Machine-learning estimates, not calculations

At the ML-estimated HSE06 level, N on O's site next to Si on O's site in monoclinic HfO2 shows a charge-conserving binding energy for N_O(+1) + Si_O(+6) → N_O–Si_O(+7) of 0.84 eV. At the estimated HSE06 level, F on O's site next to Zn on La's site in hexagonal La2O3 (space group P-3m1) shows a binding energy (positive if they attract) (between neutral defects) of 4.61 eV. At the ML-r2SCAN level, Sb atom at an interstitial site with charge +5 in wurtzite AlN shows a rate-limiting migration barrier of 3.24 eV. At the ML-predicted HSE06 level, the Cu_i-O_i pair in alpha-quartz SiO2 (space group P3221) (remark: shallow levels aren't counted) shows a +1/0 level below the conduction band minimum of 4.93 eV. At the ML-estimated HSE06 level, the Fe_Al-Mn_Al pair in α-Al2O3 shows a pair binding energy (Fe_Al(0) + Mn_Al(0) → Fe_Al–Mn_Al(0)) of 0.34 eV. At the surrogate HSE06 level, aluminum substituting for gallium paired with strontium in place of one gallium atom in zinc-blende GaAs (space group F-43m) shows a reaction energy gain for Al_Ga(0) + Sr_Ga(+1) → Al_Ga–Sr_Ga(+1) of 0.12 eV. According to surrogate HSE06, a complex of a Na atom occupying a Ga site and Si in place of one N atom in wurtzite GaN (space group P63mc) (remark: shallow levels aren't counted) has a +1/-1 charge-state transition energy above the VBM of 1.87 eV. According to estimated HSE06, an As_Te substitution next to an extra, interstitial Ni atom in zinc-blende ZnTe has a Fermi-level-dependent binding energy at the conduction band's bottom of 0.33 eV.